Machine-learning estimates, not calculations

According to ML-estimated r2SCAN+rVV10, the cubic SrHg(111)/trigonal AlPO$_4$(0001) interface (remark: this method failed a lab check: work of separation) has a work of separation W$_{sep}$ of 1.93 J m⁻².
At the ML-estimated r2SCAN+rVV10 level, I4/m Ba2CaWO6(110) on I-42m Cu2CdSnTe4(001) shows a work of separation W$_{sep}$ of 0.89 J m⁻².
At the ML-estimated r2SCAN+rVV10 level, the orthorhombic CaZrO$_3$(010)/cubic ZnS(110) interface shows a work of separation W$_{sep}$ of 1.06 J m⁻².
According to ML-estimated r2SCAN+rVV10, the cubic LiBr(100)/trigonal Cs$_2$PtC$_2$(10$\bar{1}$0) interface has a work of separation W$_{sep}$ of 0.23 J m⁻².
According to ML-estimated r2SCAN+rVV10, Pnnm CrB4(101) on P21/m HfSe3(001) (remark: this method failed a lab check: work of separation) has a work of separation W$_{sep}$ of 0.74 J m⁻².
At the ML-estimated r2SCAN+rVV10 level, Pnma FeB(110) on I-42d CuAlTe2(001) (remark: this method failed a lab check: work of separation) shows a work of separation W$_{sep}$ of 1.36 J m⁻².
According to ML-estimated r2SCAN+rVV10, the H-phase Ti$_2$AlN(0001)/monoclinic Pt$_3$Si(10$\bar{1}$) interface has a work of separation W$_{sep}$ of 5.01 J m⁻².
According to ML-estimated r2SCAN+rVV10, the CrVO4-type InVO$_4$(010)/benitoite-type BaTiSi$_3$O$_9$(0001) interface has a work of separation W$_{sep}$ of 1.9 J m⁻².
At the ML-estimated r2SCAN+rVV10 level, the tetragonal WB(112)/CrB-type NiB(010) interface shows a work of separation W$_{sep}$ of 3.33 J m⁻².
At the ML-estimated r2SCAN+rVV10 level, the hexagonal TaB$_2$(0001)/hexagonal Ba$_4$Ta$_2$O$_9$(0001) interface (remark: this method failed a lab check: work of separation) shows a work of separation W$_{sep}$ of 0.69 J m⁻².
At the ML-estimated r2SCAN+rVV10 level, P63/mmc Ru(10-11) on P63mc ZnO(10-10) (remark: this method failed a lab check: work of separation) shows a work of separation W$_{sep}$ of 1.94 J m⁻².
According to ML-estimated r2SCAN+rVV10, the trigonal GaPO$_4$(10$\bar{1}$2)/cubic SrCl$_2$(110) interface has a work of separation W$_{sep}$ of 1.18 J m⁻².
According to ML-estimated r2SCAN+rVV10, the rhombohedral Ti$_2$O$_3$(0001)/β-Ta$_2$N(0001) interface has a work of separation W$_{sep}$ of 3.51 J m⁻².
At the ML-estimated r2SCAN+rVV10 level, I41/amd Sn(110) on P63/mmc Hf(0001) shows a work of separation W$_{sep}$ of 2.93 J m⁻².
At the ML-estimated r2SCAN+rVV10 level, the tetragonal ZrH$_2$(112)/L12 TmIn$_3$(100) interface shows a work of separation W$_{sep}$ of 2.09 J m⁻².
According to ML-estimated r2SCAN+rVV10, a Ba(110)/rock salt-type VN(110) stack (remark: this method has passed no lab check, and failed one on pairs that react) has a work of separation W$_{sep}$ of 2.27 J m⁻².